## amorphous B82Mo15Si3 oxynitride with 50% N
ML-r2SCAN+rVV10 results
remark: a learned potential made the glass
Young modulus: 92 GPa

## Na(110) on YTaO4(010) (M′-fergusonite structure)
ML-r2SCAN+rVV10 results
remark: this method failed a lab check
work of separation W_sep: 0.5 J/m2

## tetragonal RbGaGe4Se10 [I-4]
ML-HSE results
estimated E_g: 2.8 eV

## orthorhombic Zr8C5O4 (101) [Immm]
ML-RPBE results
RPBE-calculated adsorption energy E_ads for OOH: 2.4 eV

## amorphous Si61Al15Sc14Zr10 oxide
ML-r2SCAN with HSE06's shift results
remark: a learned potential made the glass; this method failed a lab check
estimated Tauc gap: 6.0 eV

## SrGaAlS4 [C2/c], at 300 K
ML-r²SCAN results
lattice thermal conductivity without isotope scattering: 2.2 W m-1 K-1

## K (110)/SiO2 (111) (α-cristobalite structure)
ML-r2SCAN+rVV10 with HSE06 band edges results
barrier height Φ_Bn: 2.6 eV

## rhombohedral NaYbCu21Se16 [R3m]
ML-r²SCAN results
Drude plasma frequency calculated with r2SCAN: 1.3 eV

## CoTePd2 [P3212], (11-20) surface
ML-rev-vdW-DF2 results
vacuum work function: 4.8 eV

## monoclinic Cu2CdGeTeSe3 [Cm], Cd-site Co (Co_Cd)
ML-HSE results
remark: further charges may be stable
transition level ε(+/0) measured from the VBM: 0.0 eV

## LaRhPdIn2 [P4/nmm]
ML-r²SCAN results
modulus of elasticity in shear: 21 GPa

## Ga3VO6 [Ia-3]
ML-r2SCAN+U results
bulk modulus B: 213 GPa

## TaN (10-10) (P-6m2) with a CaCl2 (010) (Pnnm) overlayer, coincidence cell 2
ML-r2SCAN+rVV10 results
remark: this method failed a lab check
work of separation W_sep: 0.4 J/m2

## monoclinic RbPu(SO4)2 [P2]
ML-r2SCAN+U results
modulus of elasticity in shear: 20 GPa

## Pb (001)/Ca-terminated CaTiO3 (010) (orthorhombic perovskite type)
ML-r2SCAN+rVV10 with HSE06 band edges results
barrier height Φ_Bn: 1.3 eV

## orthorhombic Sr2GaBi2 [Cmc21]
ML-r2SCAN+rVV10 results
intraband plasma frequency: 2.4 eV

## a-Be0.6Mg0.4O on GaN
ML-r2SCAN with hybrid band edges results
remark: a learned potential made the glass; this method failed a lab check
conduction band discontinuity ΔE_c (positive if higher in Be0.6Mg0.4O1): 2.1 eV

## interface of Pb0.5Ba0.5HfO3 with KSb0.75Ta0.25O3, pseudomorphic on BaTiO3(001)
an ML model of a dielectric-dependent hybrid+SOC results
remark: this method failed a lab check
conduction band discontinuity ΔE_c (positive if higher in KTa0.25Sb0.75O3): -2.2 eV

## orthorhombic ScRu2Si2 [Pbcm]
ML-r²SCAN results
estimated E_g: 0.0 eV

## rhombohedral Ni2FeCl6 [R-3]
ML-r2SCAN+rVV10 results
effective hole mass: 11 m0

## Pd3P/Si (110) interface, with segregated Te
ML-r2SCAN with HSE06 band edges results
remark: this method failed a lab check
barrier height Φ_Bn: 0.4 eV

## NiSi2 on GaN(10-10)
ML-r2SCAN with HSE06 band edges results
remark: this method failed a lab check
barrier height Φ_Bn: 0.7 eV

## tetragonal Y3Sc7Zn31Cu (102) [I4mm]
ML-r²SCAN results
vacuum work function: 3.9 eV

## triclinic Hf3Zr4IrO16 [P1]
ML-HSE results
estimated E_g: 2.1 eV